Machine-learning estimates (not simulated directly).

formula	space group	system	theory	remark	E(0/+1) - E<sub>VBM</sub> [eV]
ordered Hf<sub>0.25</sub>Zr<sub>0.75</sub>O<sub>2</sub>	No. 121	Ta<sub>Zr</sub>	ML-DD-RSH-CAM	further charges may be stable	5.24